wurtzite-structured BeO (11−20) with a Fe (110) overlayer; ML-r²SCAN+rVV10 with HSE06 band edges; electron barrier: 4.96 eV
Nb6C5 on GaSb(110); ML-DFT-r2SCAN; interface energy: 1.23 J/m²